Surrogate-model predictions for known or invented materials:

When a (01$\bar{1}$2)-oriented surface of Ba$_3$Be$_3$W$_2$O$_{12}$ (space group No. 148) (from the bulk band edges) is calculated with ML-r²SCAN, the ionization potential is 5.6 eV.
We ran ML-r²SCAN on a (10$\bar{1}$)-oriented surface of CaIrCl$_5$ (space group No. 4) and found that its ionization potential is 6.6 eV.